Learned estimates of DFT results for possibly hypothetical materials (not simulated directly).

ML-r²SCAN run on tetragonal In2 Se1 Si1 (I4̄2d) finished: electron Frohlich coupling = 0.137
ML-r2SCAN+rVV10 run on a-As₄₂N₃₄H₂₄ (ρ = 2.031 g/cm³) (remark: a learned potential made the glass; the potential biases the coordination) finished: mean coordination = 3.3
ML-r2SCAN+rVV10 run on Fd-3m La2Hf2O7(110) on C2/c Nb2O5(100) finished: interface dipole = -1.64 eV
ML-r²SCAN run on Li3KCr2O8 (P-3m1) finished: electron density of states mass = 11.9 m_e